CsHf3N4 [P63/mmc] / ML-r2SCAN meta-GGA / modulus of rigidity (G) 92 GPa
CaZrO3–KxAg1−xNbO3 (x = 0.5) heterointerface on Ca0.5Pb0.5SnO3(001) / an ML model of a dielectric-dependent hybrid + spin-orbit coupling (remark: this method failed a lab check) / conduction band lineup (K0.5Ag0.5NbO3 measured from CaZrO3) -2.67 eV
Ir(001) on MgCO3(10−14) (calcite structure) / ML-r²SCAN+rVV10 (remark: this method failed a lab check) / interfacial work of separation 0.69 J/m2
Hf4Zr3Sc2Al9Pd6 [Ima2], neutral vacancy on the Hf sublattice (V_Hf), at the Hf-rich extreme / ML-r2SCAN meta-GGA / defect formation energy 2.81 eV